{"compound": "amorphous Ni₇₉Al₁₁Hf₁₀ (at.%)", "method": "ML-r2SCAN", "remark": "a learned potential made the glass", "density [g/cm³]": 9.4}
{"compound": "amorphous TeO₂–Al₂O₃–Y₂O₃ (90.1 mol% TeO₂, 4.9 mol% Al₂O₃, 4.9 mol% Y₂O₃)", "method": "ML-r2SCAN+rVV10", "remark": "a learned potential made the glass", "density [g/cm³]": 5.3}
{"compound": "amorphous B55N45 oxide", "method": "ML-r2SCAN+rVV10", "remark": "a learned potential made the glass", "density [g/cm³]": 2.8}
{"compound": "amorphous HfO₂–Al₂O₃–PbO–Y₂O₃ (51.2 mol% HfO₂, 16.2 mol% Al₂O₃, 23.8 mol% PbO, 8.8 mol% Y₂O₃)", "method": "ML-r2SCAN+rVV10", "remark": "a learned potential made the glass", "density [g/cm³]": 7.4}
{"compound": "amorphous K₆₅Ga₁₁Si₅S₁₉ (at.%)", "method": "ML-r2SCAN+rVV10", "remark": "a learned potential made the glass", "density [g/cm³]": 2.9}
{"compound": "amorphous Zr45Ba26Ta17Si12 oxide", "method": "ML-r2SCAN+rVV10", "remark": "a learned potential made the glass", "density [g/cm³]": 5.5}
{"compound": "amorphous In₂O₃–SiO₂–Al₂O₃–Sc₂O₃ (43.2 mol% In₂O₃, 48.5 mol% SiO₂, 6.8 mol% Al₂O₃, 1.5 mol% Sc₂O₃)", "method": "ML-r2SCAN+rVV10", "remark": "a learned potential made the glass", "density [g/cm³]": 5.1}
{"compound": "amorphous P66Ni28Zr6", "method": "ML-r2SCAN", "remark": "a learned potential made the glass", "density [g/cm³]": 4.7}
{"compound": "amorphous Fe71B16Si13", "method": "ML-r2SCAN", "remark": "a learned potential made the glass", "density [g/cm³]": 7.0}
{"compound": "amorphous SiO₂-TiO₂-ZrO₂ (molar ratio 47:35:18)", "method": "ML-r2SCAN+rVV10", "remark": "a learned potential made the glass", "density [g/cm³]": 3.3}
{"compound": "amorphous Sn₁₁Sb₁₆Se₇₃ (at.%)", "method": "ML-r2SCAN+rVV10", "remark": "a learned potential made the glass", "density [g/cm³]": 4.9}
{"compound": "amorphous Ge55Si11Se34", "method": "ML-r2SCAN+rVV10", "remark": "a learned potential made the glass", "density [g/cm³]": 4.6}
{"compound": "amorphous B69Ta31 oxide", "method": "ML-r2SCAN+rVV10", "remark": "a learned potential made the glass", "density [g/cm³]": 4.2}
{"compound": "amorphous Te₉₁Se₉ (at.%)", "method": "ML-r2SCAN+rVV10", "remark": "a learned potential made the glass", "density [g/cm³]": 5.7}
{"compound": "amorphous W₇₃Cu₁₀Hf₆B₁₁ (at.%)", "method": "ML-r2SCAN", "remark": "a learned potential made the glass", "density [g/cm³]": 16.6}
{"compound": "amorphous Li₂O–ZrO₂–La₂O₃ (50.8 mol% Li₂O, 43.8 mol% ZrO₂, 5.5 mol% La₂O₃)", "method": "ML-r2SCAN+rVV10", "remark": "a learned potential made the glass", "density [g/cm³]": 4.1}
{"compound": "amorphous Ta₄₅Se₄₂S₁₃ (at.%)", "method": "ML-r2SCAN+rVV10", "remark": "a learned potential made the glass", "density [g/cm³]": 9.4}
{"compound": "amorphous TiO₂–ZrO₂–Nb₂O₅ (47.1 mol% TiO₂, 37.9 mol% ZrO₂, 14.9 mol% Nb₂O₅)", "method": "ML-r2SCAN+rVV10", "remark": "a learned potential made the glass", "density [g/cm³]": 4.7}
{"compound": "amorphous Nb₂O₅–Al₂O₃ (89 mol% Nb₂O₅, 11 mol% Al₂O₃)", "method": "ML-r2SCAN+rVV10", "remark": "a learned potential made the glass", "density [g/cm³]": 4.1}
{"compound": "amorphous Hf₂₂As₃₆Te₄₂ (at.%)", "method": "ML-r2SCAN+rVV10", "remark": "a learned potential made the glass", "density [g/cm³]": 6.7}
{"compound": "amorphous SiO₂-TiO₂ (molar ratio 78:22)", "method": "ML-r2SCAN+rVV10", "remark": "a learned potential made the glass", "density [g/cm³]": 2.4}
{"compound": "amorphous Zr55Al24Pt21 oxide", "method": "ML-r2SCAN+rVV10", "remark": "a learned potential made the glass", "density [g/cm³]": 5.7}
{"compound": "amorphous Si₀.₈₃Ga₀.₁₇O₀.₂₂N₁.₁₃", "method": "ML-r2SCAN+rVV10", "remark": "a learned potential made the glass", "density [g/cm³]": 3.3}
{"compound": "amorphous La41Fe34P25 oxide", "method": "ML-r2SCAN+rVV10", "remark": "a learned potential made the glass", "density [g/cm³]": 5.1}